Machine-learning estimates, not calculations

{"compound": "NdRhO3(001) (Pnma) covered by Ag(110) (Fm-3m)", "method": "ML-r2SCAN+rVV10", "remark": "this method failed a lab check: work of separation", "ideal work of separation (W_sep) [J m⁻²]": 1.6}
{"compound": "P63/mcm Hf5Si3(10-10) on R-3 TiNb3O6(10-11)", "method": "ML-r2SCAN+rVV10", "remark": "this method failed a lab check: work of separation", "ideal work of separation (W_sep) [J m⁻²]": 2.63}
{"compound": "MgTiO3(10−14) (ilmenite structure)/Sr(111) interface", "method": "ML-r2SCAN+rVV10", "remark": "this method failed a lab check: a work of adhesion's change between two substrates", "separation work [J m⁻²]": 1.12}
{"compound": "Ni2In3(10-10) (P-3m1) covered by Cu3Au(110) (Pm-3m)", "method": "ML-r2SCAN+rVV10", "ideal work of separation (W_sep) [J m⁻²]": 2.89}